Estimated by a model fitted to DFT

When C at a Zr site next to substitutional Si on the Zr sublattice in monoclinic ZrO2 [P21/c] is calculated with ML-HSE06, the defect-pair binding energy for C_Zr(+1) + Si_Zr(0) → C_Zr–Si_Zr(+1) is 1.21 eV.

We ran ML-estimated HSE06 on the Ca_Hf-Ca_Hf pair in monoclinic HfO2 [P21/c] and found that its binding energy (Fermi level at the conduction band's bottom) is -0.78 eV.

We ran surrogate HSE06 on a complex of arsenic replacing an oxygen atom and a vacant zirconium site in HfZrO4 [Pc] (an ordered alloy) and found that its binding energy of the complex formed via As_O(+3) + v_Zr(-2) → As_O–v_Zr(+1) is 6.3 eV.

When substitutional antimony on the silicon sublattice next to interstitial sodium in α-quartz SiO2 is calculated with ML-estimated HSE06, the binding energy of the +2 complex is -1.1 eV.

We ran estimated HSE on W on Ga's site next to interstitial vanadium (V, which isn't a vacancy) in beta-Ga2O3 [C2/m] and found that its binding energy of the complex for (W(Ga)-vanadium(i))^{0} formed from W(Ga)^{0} + vanadium(i)^{0} (> 0 is attractive) is 0.79 eV.

When B on W's site next to N on Se's site in 2H-WSe2 is calculated with ML-HSE06, the pair binding energy at total charge 0 is -0.07 eV.

We ran ML-HSE06 on As on N's site next to Zr on Si's site in β-Si3N4 and found that its binding energy (positive if they attract) (Fermi level at mid-gap) is -0.04 eV.

When a zirconium dopant on an indium site neighboring vanadium at an interstitial site in c-indium(III) oxide is calculated with estimated HSE06, the Eb (Zr(In) (q = +1) + vanadium(i) (q = +2) -> (Zr(In)-vanadium(i)) (q = +3), positive means attraction) is -0.73 eV.

When a nearest-neighbor pair of a Si_N substitution and a Li atom occupying an Al site in wurtzite AlN is calculated with ML-predicted HSE06, the binding energy (positive if they attract) (Li_Al(0) + Si_N(+1) → Li_Al–Si_N(+1)) is 4.42 eV.

When the Ga-on-Si substitution paired with an interstitial K atom at nearest-neighbour distance in silicon is calculated with ML-estimated HSE06, the charge-neutral pair binding energy is 1.74 eV.

When the nearest-neighbour pair of the S_Ge substitutional defect and the O interstitial in diamond-cubic Ge [Fd-3m] is calculated with ML-estimated HSE06, the stabilization energy of the pair in S_Ge(+2) + O_i(0) → S_Ge–O_i(+2) is 0.46 eV.

When substitutional P on the Ga site and one Y atom in place of a host Ga atom on neighbouring sites in wurtzite GaN [P63mc] is calculated with ML-estimated HSE06, the binding energy at E_F = the valence band's top is 0.29 eV.

When an extra, interstitial chromium atom beside a Si_As substitution in zinc-blende GaAs [F-43m] is calculated with ML-predicted HSE06, the fixed-charge binding energy (q = 0) is 0.56 eV.

We ran estimated HSE06 on the Si_Al-Sr_Al complex in θ-Al2O3 and found that its defect-pair binding energy for Si_Al(-1) + Sr_Al(-1) → Si_Al–Sr_Al(-2) is 0.13 eV.

We ran ML-predicted HSE06 on a S_N substitution beside an Al atom occupying a B site in bulk hexagonal BN and found that its association energy for Al_B(-1) + S_N(0) → Al_B–S_N(-1) is 2.72 eV.

We ran ML-predicted HSE06 on a complex of calcium at a lanthanum site and zirconium at a lanthanum site in hexagonal La2O3 [P-3m1] and found that its binding energy (positive if they attract) (Ca_La(-1) + Zr_La(+1) → Ca_La–Zr_La(0)) is 0.31 eV.